Machine-learning estimates, not calculations

## C (Fd-3m), Cr interstitial immediately neighbouring Pt at a site normally held by C
surrogate HSE06 results
charge-conserving binding energy for Pt_C(-2) + Cr_i(0) → Pt_C–Cr_i(-2): 3.78 eV

## 4H-SiC (P63mc), Te on C's site next to vanadium (V, which isn't a vacancy) on Si's site
estimated HSE06 results
binding energy (positive if they attract) (Te_C(+2) + vanadium_Si(+1) → Te_C–vanadium_Si(+3)): 0.25 eV

## periclase (MgO), interstitial N atom as a nearest neighbour of the Sn_Mg substitutional defect
ML-estimated HSE06 results
binding energy (positive if they attract) (Sn_Mg(+2) + N_i(+1) → Sn_Mg–N_i(+3)): -0.83 eV

## m-ZrO2, W on the Zr sublattice directly beside Ta occupying one Zr site
ML-estimated HSE06 results
binding energy (positive if they attract) (between neutral defects): 0.14 eV

## crystalline InGaZnO4, with Ga and Zn ordered in rows, lithium at an indium site next to tin substituting for zinc
ML-predicted HSE06 results
energy gain upon Li_In(-1) + Sn_Zn(+2) → Li_In–Sn_Zn(+1): 0.84 eV

## diamond cubic Si (Fd-3m), nearest-neighbor pair of Pt in place of one Si atom and a Pd atom occupying a Si site
ML-estimated HSE06 results
energy lowering upon pairing, Pd_Si(0) + Pt_Si(-1) → Pd_Si–Pt_Si(-1): 1.23 eV

## wurtzite GaN, nearest-neighbour configuration of Zn on the Ga sublattice and an interstitial O atom
ML-HSE06 results
binding energy of the complex formed via Zn_Ga(-1) + O_i(-2) → Zn_Ga–O_i(-3): -0.94 eV

## alpha-quartz GeO2, S occupying one O site paired with Sc substituting for Ge at nearest-neighbour distance
estimated HSE06 results
complex binding energy with E_F at the host's own trapped hole's level: 3.69 eV

## monoclinic HfO2, As_O-N_i pair
ML-HSE06 results
Fermi-level-dependent binding energy at the conduction band's bottom: -0.36 eV

## rhombohedral LaAlO3, Zr_La substitutional defect and the S_O substitutional defect side by side
estimated HSE06 results
energy lowering upon pairing, S_O(+4) + Zr_La(+1) → S_O–Zr_La(+5): 0.33 eV

## zinc-blende AlAs, substitutional F on the As site with the S-on-As substitution as its nearest neighbour
estimated HSE06 results
pair binding energy for a Fermi level at mid-gap: 0.54 eV

## diamond-cubic Ge, Fe_i defect and an extra H atom between lattice sites side by side
ML-predicted HSE06 results
neutral binding energy: 1.45 eV